# A fitted model's guesses for known or invented materials

formula & symmetry & system & functional & result \\
\hline
orthorhombic Sn$_2$HfSeO$_3$ & Pnma & (001) surface & ML-r2SCAN+rVV10 & surface energy 0.27 J/m² \\
α-Al & - & Si at infinite dilution & ML-r2SCAN meta-GGA & heat of solution from its element 0.66 eV \\
amorphous Ti$_{0.73}$Si$_{0.27}$O$_{1.357}$N$_{0.429}$ & - & - & an ML model of a learned potential & density 3.89 g/cm³ \\
tetragonal Ti$_2$Pr$_2$O$_5$S$_2$ & I4/mmm & - & ML-r2SCAN meta-GGA & shear modulus 64 GPa \\